Estimated by a model fitted to DFT

estimated HSE06 run on α-SnO in P4/nmm, pair made of substitutional sulfur on the oxygen site and substitutional sulfur on the oxygen site finished: binding energy Eb (S_O^{0} + S_O^{0} -> (S_O–S_O)^{0}, energy cost of separating the pair) = 0.06 eV
ML-predicted HSE06 run on 4H-SiC, pair made of substitutional vanadium on the silicon site and substitutional palladium on the carbon site finished: binding energy Eb (Pd_C^{0} + vanadium_Si^{-} -> (Pd_C–vanadium_Si)^{-}, energy cost of separating the pair) = 1.56 eV
ML-predicted HSE06 run on ceria (CeO2) in Fm-3m, vacancy of O next to interstitial Co (remark: shallow levels aren't counted) finished: charge-state transition level (2+/+) referenced to the VBM = 2.67 eV
estimated HSE06 run on HfZrO4 in Pc, pair made of an interstitial nitrogen atom and substitutional manganese on the zirconium site, ordered mixed crystal finished: binding energy Eb (Mn_Zr^{0} + N_i^{2+} -> (Mn_Zr–N_i)^{2+}, energy cost of separating the pair) = 1 eV